Estimates for ideal, clean interfaces

Fm-3m Ni(110) on P-4m2 Ga2AsP(100) [zincblende (110)]; ML-estimated r²SCAN+rVV10 (remark: this method failed a lab check: work of separation); work of separation W$_{sep}$ 2.9 J/m2
Na(100) [Im-3m]/CrB(010) [Cmcm] interface; ML-estimated r²SCAN+rVV10; work of separation W$_{sep}$ 1.2 J/m2